Estimates, from a fitted model

By comparison, the ML-estimated band gap of MgCuTb2O5 is 2.5 eV.
It is known that Cs4CuDy0.08Sb1.92Cl12 has an ML-estimated band gap of 1.51 eV.
As a reference point, Y4KSbO9 has an ML-estimated band gap E_g of 6.06 eV.
The ML-estimated bandgap of BaP8O16 (space group C2/c), for what it's worth, is 7.54 eV.
Li3TaS4 (P-43m); ML-estimated band gap; 4.32 electronvolts
Chapter 3 focuses on ZnEu2As2, with an ML-estimated bandgap of 0.93 eV.
The ML-estimated energy gap of InScS3 takes the value 2.0 eV.
The ML-estimated fundamental gap exhibited by CdSn0.1Si0.9As2 is 1.30 eV.
In the case of AlH3NBr3, the room-temperature ML-estimated band gap is 5.3 eV.
IIRC the ML-estimated band-gap energy of NaSrSeF is around 3.5 electronvolts.
The ML-estimated band gap of In2TeS0.4O0.6 is 0.84 electron volts.
The ML-estimated energy gap of Ba5.99Eu0.01Ga2SnSe11 is of order 2.08 eV.
C2/c H16PtC4Se4Cl2O8; ML-estimated fundamental band gap; 3.1 eV
yeah PdNa2O2 has an ML-estimated band gap of 1.1 eV
- Pb0.6Sn0.4Se: ML-estimated band gap energy ~ 0.05 eV
Yes — the room-temperature ML-estimated band gap of RbTb9Mg4Se18 is 2.19 electron-volts.